Predictions of a model fitted to DFT for possibly hypothetical materials

## UO₂(OH)₂ (001) (Cmce), from the bulk band edges
ML-r2SCAN+rVV10 results
ionization potential (IP): 7.25 eV

## AlS (0001) (P6₃/mmc), from the bulk band edges
ML-HSE06 results
ionization potential (IP): 6.26 eV